Estimates, from a fitted model

# ML-estimated band-gap energy [eV]; ML-estimated Young's modulus [GPa]
Co0.02RePb0.98ClO4: 3.17 31
RbAgSe: 1.41 37
BaCrSeO₆: 2.10 100
Fe₃B(SO)₃ (P-1): 1.25 71
Ba₃CaPdO₆ (R-3c): 2.10 130
Zr₆FeC₂S₂N₁₀: 2.02 140
Tb₂Zr₂O₇: 4.71 230
Bi₄Ge₂.₅₅Mn₀.₄₅O₁₂: 2.97 90
Na₆FeSb₆Se₁₈S: 1.31 24
Ba₃NdTa₃S₁₂: 1.67 65
Al₀.₀₃Ga₀.₉₇P: 2.27 130
Cd₀.₆Ba₂Zn₀.₄Se₅: 1.98 48
Fe₂O₆Ba₂.₄Sr₀.₆: 2.38 110
K2SeI6 (P21/c): 1.33 15
RbBiTi₂O₆: 3.26 130
Zn0.6Mn0.4Ga2Se4: 2.42 60